Estimated by a model fitted to DFT

A defect pair of a carbon-for-zirconium substitution and a lanthanum-for-zirconium substitution (C<sub>Zr</sub>–La<sub>Zr</sub>) in m-zirconium(IV) oxide was studied in ML-estimated DFT-HSE06 (remark: shallow levels aren't counted), where its E<sub>c</sub> − ε(3-/5-) equals 0.26 eV.

Within ML-DFT-HSE06, a defect pair of an arsenic-for-oxygen substitution and a zinc-for-indium substitution (As<sub>O</sub>–Zn<sub>In</sub>) in c-diindium trioxide (remark: shallow levels aren't counted) is found to have an ε(4+/2+) − E<sub>v</sub> of 1.56 eV.

Within ML-DFT-HSE06, a defect pair of copper in an interstitial position and fluorine in an interstitial position (Cu<sub>i</sub>–F<sub>i</sub>) in alpha-quartz silicon(IV) oxide (remark: shallow levels aren't counted) is found to have an ε(+/0) − E<sub>v</sub> of 2.53 eV.

Within ML-estimated DFT-HSE06, Sb on Si's site next to interstitial Mn in 4H-SiC (P63mc) is found to have an association energy (positive if bound) for neutral pair from neutral constituents of 0.6 eV.

Within surrogate DFT-r2SCAN, Cr migration by the interstitial mechanism in GeO2 (P42/mnm) (rutile, charge +3) is found to have a migration barrier of 1.49 eV.

Within estimated DFT-HSE06, a defect pair of an iron-for-indium substitution and a missing phosphorus atom (Fe<sub>In</sub>–v<sub>P</sub>) in cubic indium monophosphide (No. 216) is found to have an association energy (positive if bound) for Fe<sub>In</sub>′ + v<sub>P</sub><sup>•</sup> → (Fe<sub>In</sub>–v<sub>P</sub>)<sup>×</sup> of 0.84 eV.

Within surrogate DFT-HSE06, a defect pair of an iodine-for-oxygen substitution and a missing yttrium atom (I<sub>O</sub>–v<sub>Y</sub>) in cubic yttrium sesquioxide (No. 206) is found to have an association energy (positive if bound) for n-type limit, E<sub>F</sub> = E<sub>c</sub> of 1.33 eV.

Within ML-estimated DFT-HSE06, a defect pair of a substitutional tin atom and a substitutional tellurium atom (Sn<sub>Ge</sub>–Te<sub>Ge</sub>) in diamond-cubic germanium (No. 227) is found to have an association energy (positive if bound) for neutral pair from neutral constituents of 0.06 eV.

Within ML-DFT-HSE06, a defect pair of a fluorine-for-oxygen substitution and a zirconium-on-hafnium antisite (F<sub>O</sub>–Zr<sub>Hf</sub>) in hafnium zirconate (No. 7) (atomically ordered alloy) (remark: shallow levels aren't counted) is found to have an ε(0/-) − E<sub>v</sub> of 5.1 eV.

Within surrogate DFT-HSE06, a defect pair of a substitutional palladium atom and chlorine in an interstitial position (Pd<sub>Si</sub>–Cl<sub>i</sub>) in c-elemental silicon (remark: shallow levels aren't counted) is found to have an E<sub>c</sub> − ε(0/-) of 0.16 eV.

Within surrogate DFT-HSE06, Cl on O's site next to Hf on La's site in hexagonal La2O3 (P-3m1) (remark: shallow levels aren't counted) is found to have an E<sub>c</sub> − ε(-/2-) of 0.18 eV.

A defect pair of a tantalum-for-indium substitution and carbon in an interstitial position (Ta<sub>In</sub>–C<sub>i</sub>) in CuAu-I ordered As<sub>2</sub>GaIn (No. 115) (atomically ordered alloy) was studied in estimated DFT-HSE06, where its association energy (positive if bound) for n-type limit, E<sub>F</sub> = E<sub>c</sub> equals 0.76 eV.